ML estimates for possibly hypothetical materials (not first-principles results)

Within ML-r²SCAN, NaLiS (space group P4/nmm, no. 129) is found to have a Debye temperature Θ_D based on the mean phonon frequency ⟨ω⟩ of 451 K.
Within ML-r2SCAN+U, AgFe(PO₄)₂ (space group P-1, no. 2) is found to have a Debye temperature Θ_D based on the mean phonon frequency ⟨ω⟩ of 879 K.
Ba8TaNb15O48 (space group Cm) was studied in ML-r²SCAN, where its Debye temperature Θ_D based on the mean phonon frequency ⟨ω⟩ equals 660 K.
Within ML-r²SCAN, Ni6Ag10Pt9 (space group P4mm) is found to have a Debye temperature Θ_D based on the mean phonon frequency ⟨ω⟩ of 255 K.